## La3ScN4 (Cm, #8), (010) facet, from the bulk band edges
ML-DFT-HSE06 results
VBM depth below vacuum: 2.96 eV

## amorphous Zr0.6Ti0.4O1.71N0.19 on a Si substrate
ML-r2SCAN with hybrid band edges results
remark: a learned potential made the glass; this method failed a lab check
electron injection barrier: 0.38 eV

## crystalline NbTaC2/amorphous ZrO2, with 7 O/nm² at the interface
ML-DFT-r2SCAN results
remark: a learned potential made the glass
work of separation W_sep without relaxation: 2.86 J/m²

## W(110)/ML Bi2Te3 junction
ML-r2SCAN+rVV10 with HSE06 band edges results
remark: this method failed a lab check
electron injection barrier: -0.61 eV

## IrO2(110)/ML SnSe2 junction
ML-r2SCAN+rVV10 with HSE06 band edges results
remark: this method failed a lab check
electron injection barrier: 0.49 eV

## Sn3Ca3Sr2Ba (Aea2, #41), point defect H_i, in the growth that favours it most
ML-r2SCAN+rVV10 with HSE06 band edges results
remark: further charges may be stable
defect formation enthalpy with the Fermi energy at midgap: 0.41 eV

## Ag2BaSiSe2S2 (C2, #5)
ML-DFT-HSE06 results
high-frequency dielectric constant ε_∞: 5.78

## Sn2Co3Nb6GeO24 (P1, #1)
ML-DFT-r2SCAN results
average electron effective mass: 2.19 m0

## Al47Sc16Si (I4/mmm, #139), Al_Si + Si_Al antisite pair, charge: 0
ML-DFT-r2SCAN results
energy cost of swapping two nearby atoms: 0.23 eV

## NbS (P63/mmc)
ML-r2SCAN+rVV10 results
B_0: 191 GPa

## amorphous Pr0.9Mg0.1O1.45 on a 4H-SiC substrate
ML-r2SCAN with hybrid band edges results
remark: a learned potential made the glass; this method failed a lab check; 4f levels left out
electron injection barrier: -0.14 eV

## PtS (P4_2/m, #84), temperature: 300
ML-DFT-r2SCAN results
r2SCAN-BTE orientationally averaged lattice thermal conductivity at room temperature in the isotopically pure limit: 37 W/mK

## interface of GaAs with Al0.4375Ga0.5625As grown on GaP(001)
ML-HSE06+SOC results
remark: this method failed a lab check
E_c(Al0.4375Ga0.5625As) - E_c(GaAs): -0.10 eV

## TiCe6Si2S14 (P3, #143), point defect V_Ce
ML-r2SCAN+rVV10 with HSE06 band edges results
remark: further charges may be stable
acceptor level (1-/0) above E_v: 0.60 eV

## Zr2MgCaCs2F14 (P-1, #2)
ML-DFT-HSE06 results
high-frequency dielectric constant ε_∞: 2.10

## TiBeN2 (P3m1, #156)
ML-DFT-r2SCAN results
r2SCAN-BTE orientationally averaged lattice thermal conductivity at room temperature in the isotopically pure limit: 14.8 W/mK